Surrogate-model predictions

stannite Cu2CdSnTe4 (001) on top of tetragonal germanium dioxide (100) / ML-r²SCAN+rVV10 / ideal work of separation (W_sep): 0.38 J m⁻²
body-centered tetragonal indium (101) on top of orthorhombic vanadium monoboride (010) / ML-r²SCAN+rVV10 / ideal work of separation (W_sep): 3.09 J m⁻²